Surrogate-model predictions

compound; functional; remark; work of separation [J/m²]
orthorhombic FeB(110)/tetragonal TiAlN₂(110) [rock salt (100)] interface; ML-predicted r²SCAN+rVV10; -; 2
R-3m Ti8C5(0001) on P63/mmc Ta2AlC(0001); ML-predicted r²SCAN+rVV10; -; 6.3
Sr(111) on fluorite-type NiSi₂(111); ML-predicted r²SCAN+rVV10; this method has passed no lab check, and failed one on pairs that react; 2
triclinic Bi₄O₇(010)/trigonal La₂O₂S(0001) interface; ML-predicted r²SCAN+rVV10; -; 0.6